ML estimates for possibly hypothetical materials (not first-principles results):

HgCdTe (Hg content 50%)/InAlSb (In content 75%) heterostructure, pseudomorphic on In₀.₆₂₅Al₀.₃₇₅Sb(001) by ML-HSE06 with spin–orbit coupling (remark: this method failed a lab check) -> conduction band lineup (In₀.₇₅Al₀.₂₅Sb measured from Hg₀.₅Cd₀.₅Te) 0.39 eV